{"compound": "In (101) coating on V-terminated A15-structured V₃Si (111)", "method": "ML-r²SCAN+rVV10", "remark": "this method failed a lab check", "reversible work per unit area to separate the interface into two free surfaces [J/m2]": 2.6}
{"compound": "Ga-In-Zn-O glass (cation ratio Ga:In:Zn = 39:36:25)", "method": "ML-r2SCAN", "remark": "a learned potential made the glass", "low-frequency dielectric constant": 14}
{"compound": "K₃Ra₂AmO₆", "space_group": "C2/m", "system": "(110) surface plane, from the bulk band edges", "method": "ML-r2SCAN", "E_vac − E_VBM [eV]": 2.5}
{"compound": "Fe (110) coating on delafossite-structured CuAlO₂ (011̄2)", "method": "ML-r²SCAN+rVV10 with HSE06 band edges", "φBn [eV]": 1.7}
{"compound": "C12H10MgO5Mo", "space_group": "C2/c", "system": "(021) surface, from the bulk band edges", "method": "ML-HSE06", "E_vac − E_VBM [eV]": 6.4}
{"compound": "SrMnO₂(SeO₃)N", "space_group": "Pbca", "system": "oxygen vacancy (VO)", "method": "ML-DD-RSH-CAM", "remark": "further charges may be stable", "ε(1+/0) − Ev [eV]": 2.7}
{"compound": "RbEr₂Cu₂AgS₅", "space_group": "Cmcm", "system": "rubidium-on-erbium antisite defect (RbEr)", "method": "ML-DD-RSH-CAM", "remark": "further charges may be stable; 4f levels left out", "ε(0/1-) − Ev [eV]": 0.3}
{"compound": "Rb₃Y₃TiS₈", "space_group": "R3̄m", "method": "ML-r²SCAN+rVV10", "effective mass of electrons [mₑ]": 1.8}